Estimates for ideal, clean interfaces

We ran estimated r2SCAN+rVV10 on Fm-3m Al(100) on Fm-3m Ir(111) and found that its work of separation is 5.51 J/m².